Surrogate-model predictions for real and hypothetical materials (not first-principles results):

Calculations on Zn16Sn15TeO48 (space group R3) with ML-HSE yield an estimated band gap of 1.60 eV.
With ML-r²SCAN, we obtain for a dilute Al dopant in Mg (space group P6/mmm) a heat of solution from its element of -0.06 eV.